Surrogate-model predictions

[ML-HSE06 hybrid DFT] monoclinic HfO2 (P21/c), interstitial Ni next to interstitial vanadium (V, which isn't a vacancy): pair binding energy for Fermi level at the conduction band minimum (energy released on pairing) = 0.35 eV